Formula  Symmetry  Case  Theory  Remark  Result
a-In-Sn-Si-O (cation ratio In:Sn:Si = 49:35:16)  -  -  ML-r2SCAN with HSE06's shift  a learned potential made the glass; this method failed a lab check  estimated Tauc optical gap 2.54 eV
SrY9Si2 (101)  I41/amd  -  ML-r2SCAN meta-GGA  -  γ_surf 0.98 J/m²
Y3GeO7  C2221  -  ML-HSE06 hybrid DFT  without LO-TO splitting  maximum zone-center phonon frequency (no LO-TO splitting) 758 1/cm
Fm-3m Co2MnSi(110) on Immm Sr2PdO3(001)  -  -  ML-r2SCAN+rVV10  this method failed a lab check  work of separation 1.04 J/m²
amorphous SiO2/HfO2 with a mixed-oxide dipole layer (75% In, 25% Gd)  -  -  ML-r2SCAN meta-GGA  a learned potential made the glass; this method failed a lab check; the HfO2 is largely crystalline  shift in threshold voltage -0.222 V
a-Al-Hf-La-O (cation ratio Al:Hf:La = 69:17:14)  -  -  ML-r2SCAN+rVV10  a learned potential made the glass  formation energy per atom -3.41 eV atom⁻¹
NbGe4Ir7O6  P-31m  -  ML-r2SCAN meta-GGA  -  formation energy -0.93 eV atom⁻¹
Cs2In2As3  C2/m  -  ML-r2SCAN+rVV10  without LO-TO splitting  maximum zone-center phonon frequency (no LO-TO splitting) 240 1/cm
ZnNi2  I-43m  -  ML-r2SCAN meta-GGA  -  formation energy -0.09 eV atom⁻¹
lead sulphide  Fm-3m  bromine replacing sulfur  ML-r2SCAN+rVV10 with HSE06 band edges  further charges may be stable  donor level (0/+) above Ev 0.81 eV
junction between cadmium telluride and Mg0.125Cd0.875Te (substrate: InSb(001))  -  -  ML-HSE06 + spin-orbit coupling  this method failed a lab check  conduction-band edge of Cd0.875Mg0.125Te above that of CdTe 0.10 eV
Co3Rh (11-20)  P-6m2  -  ML-RPBE  -  C adsorption energy (RPBE) 1.95 eV
junction between In0.8125Al0.1875P0.8125Sb0.1875 and GaP0.375As0.625 (substrate: GaSb(001))  -  -  ML-HSE06 + spin-orbit coupling  this method failed a lab check  conduction-band edge of GaAs0.625P0.375 above that of In0.8125Al0.1875P0.8125Sb0.1875 -0.25 eV
Ag2ZnSnTe4  I-4  -  ML-r2SCAN and r2SCAN+rVV10  -  total (electronic + ionic) dielectric constant 13.2
cobalt-zirconium-phosphorus amorphous alloy (65 at.% Co, 15 at.% Zr and 20 at.% P)  -  -  ML-r2SCAN meta-GGA  a learned potential made the glass  mass density ρm 7.74 g/cm3
O3V  P-4m2  -  ML-r2SCAN meta-GGA  -  αV/3 at 300 K 12.8 ppm/K
amorphous La0.6Ga0.4O0.91N0.39 on InP  -  -  ML-r2SCAN with hybrid band edges  a learned potential made the glass; this method failed a lab check  conduction-band edge of La0.6Ga0.4O0.91N0.39 above that of InP 1.69 eV
In-doped Ir at 700 K  -  -  ML-r2SCAN meta-GGA  -  Gibbs free energy of grain boundary segregation -0.79 eV
amorphous Zr79Hf21 oxynitride with 16% N  -  -  ML-r2SCAN meta-GGA  a learned potential made the glass  εs 25.3
Cu2As2Te3  P63/mmc  -  ML-r2SCAN+rVV10  -  formation energy 0.07 eV atom⁻¹
Zn4Ge4PdPtS10  P-1  -  ML-r2SCAN and HSE06  -  high-frequency dielectric constant ε∞ 7.31
SrHgSiSe4  Ama2  -  ML-r2SCAN meta-GGA  -  estimated band gap 1.88 eV
Y2RuO6  P-1  -  ML-r2SCAN meta-GGA  -  average electron effective mass 6.5 m_e
Pb3ZrTi2O9  Cm  Zr and Ti on each other's sites, charge: 0  ML-r2SCAN meta-GGA  -  energy cost of swapping two nearby atoms -0.02 eV
Bi2Si3O9  P63/m  zirconium replacing oxygen, in the growth that favours it most  ML-r2SCAN with HSE06 band edges  further charges may be stable  defect formation energy with EF halfway between the VBM and CBM 5.68 eV
NiZn on a diamond(001) substrate  -  -  ML-r2SCAN meta-GGA  -  interfacial energy 3.98 J/m²
TlSrBr3  I-42m  bromine vacancy  ML-DD-RSH-CAM  further charges may be stable  acceptor level (−/0) above Ev 4.38 eV
La2AuGa3  Pmm2  -  ML-r2SCAN meta-GGA  -  incompressibility 73 GPa
Cd(0001) on YPO4(100) (zircon structure)  -  -  ML-r2SCAN+rVV10 with HSE06 band edges  -  ΦBn 3.16 eV
ordered In1.5Ga0.5TiO5  P21  -  ML-r2SCAN+U and HSE06  -  high-frequency dielectric constant ε∞ 4.57
aluminium oxide  C2/m  vanadium replacing aluminum  ML-HSE06 hybrid DFT  further charges may be stable  donor level (0/+) above Ev 2.04 eV
junction between β-Al0.75In0.5Ga0.75O3 and β-Ga1.25Al0.75O3 (substrate: β-Al0.75Ga1.25O3(−201))  -  -  an ML model of a dielectric-dependent hybrid + spin-orbit coupling  this method failed a lab check  valence-band edge of β-Al0.75In0.5Ga0.75O3 above that of β-Al0.75Ga1.25O3 0.50 eV